Estimates, from a fitted model

For each compound: ML-estimated band gap [eV]; ML-estimated atomic volume [Å^3]; ML-estimated formation enthalpy [eV/atom]
Sr2NbBO6 = 3.74 13.01 -3.1
Sr3Ga2P4 = 1.61 25.0 -1.0
CsScI2O6 = 4.04 18.32 -1.6
MgBi0.12Au1.88F8 = 3.06 14.20 -1.9
SrSnN2 = 1.83 14.64 -0.57
CaCu2SnS4 = 1.86 21.8 -0.9
In2HgSeS3 = 1.68 24.9 -0.60
K3Pr7Sb4Br2O17 = 3.14 18.40 -2.7